Surrogate-model predictions

We ran estimated r2SCAN+rVV10 on the TaRu (111)/Bi2OS2 (001) interface (remark: this method failed a lab check: work of separation) and found that its work of separation is 2.5 J/m².
When the Cr3C2 (001)/Sr3Ti2O7 (001) interface is calculated with estimated r2SCAN+rVV10 (remark: this method failed a lab check: work of separation), the work of separation is 1.28 J/m².
When P63/mmc Pt2Si3(0001) on Fm-3m Ni(110) is calculated with estimated r2SCAN+rVV10, the work of separation is 4.43 J/m².
When the YbIn (111)/YAg (110) interface is calculated with estimated r2SCAN+rVV10, the work of separation is 2.06 J/m².
When the hexagonal MoS2 (0001)/Zr2N2S (0001) interface is calculated with estimated r2SCAN+rVV10, the work of separation is 0.38 J/m².
When the TiTe2 (0001)/AuSn (0001) interface is calculated with estimated r2SCAN+rVV10, the work of separation is 0.88 J/m².
When the Al (111)/TiTe2 (0001) interface is calculated with estimated r2SCAN+rVV10, the work of separation is 0.61 J/m².
We ran estimated r2SCAN+rVV10 on the Nb4O5 (100)/Pd3Sn (100) interface and found that its work of separation is 3.39 J/m².
When P-3m1 Ag2F(10-10) on C2/m Ni3Sn4(001) is calculated with estimated r2SCAN+rVV10, the work of separation is 1.68 J/m².
We ran estimated r2SCAN+rVV10 on Cr (110) bonded to TiO2-terminated SrTiO3 (001) (remark: this method failed a lab check: a work of adhesion's change between two substrates) and found that its work of separation is 2.2 J/m².
We ran estimated r2SCAN+rVV10 on the TaSi2 (10-10)/CdF2 (110) interface (remark: this method failed a lab check: work of separation) and found that its work of separation is 2.13 J/m².
When the LiGa (111)/VIr3 (100) interface is calculated with estimated r2SCAN+rVV10, the work of separation is 3.44 J/m².
When the NbIr (110)/Pd13Te3 (100) interface is calculated with estimated r2SCAN+rVV10, the work of separation is 4.31 J/m².
We ran estimated r2SCAN+rVV10 on P63/mcm Ti5Si3(10-10) on P4/nmm BiOF(001) (remark: this method failed a lab check: work of separation) and found that its work of separation is 2.54 J/m².
We ran estimated r2SCAN+rVV10 on the DyH2 (111)/SrPd2 (111) interface and found that its work of separation is 1.6 J/m².
When the LuS (100)/Ta3AlC2 (0001) interface is calculated with estimated r2SCAN+rVV10, the work of separation is 2.39 J/m².